Estimated by a model fitted to DFT

## polar orthorhombic HfO2, complex of a S atom occupying an O site and Sn at a Hf site
ML-predicted HSE06 results
binding energy at E_F = the conduction band's bottom: 0.49 eV

## 3C-SiC, Cl substituting for C beside a B_Si substitution
ML-estimated HSE06 results
remark: shallow levels aren't counted
transition level below conduction band (+1/0): 0.1 eV

## wurtzite GaN in P63mc, complex of a Ca_Ga substitution and Cl replacing a N atom
estimated HSE06 results
reaction energy gain for Ca_Ga(-1) + Cl_N(+2) → Ca_Ga–Cl_N(+1): 1.3 eV

## wurtzite AlN, Fe at a site normally held by Al next to the Na interstitial
ML-predicted HSE06 results
binding energy of the complex formed via Fe_Al(-1) + Na_i(+1) → Fe_Al–Na_i(0): 1.03 eV

## m-ZrO2, Si on O's site next to Ti on Zr's site
ML-HSE06 results
remark: shallow levels aren't counted
thermodynamic charge transition level (0/-2) from the valence band: 3.37 eV

## alpha-Al2O3 in R-3c, Sc replacing an Al atom next to interstitial F
estimated HSE06 results
binding energy of the neutral pair: 0.63 eV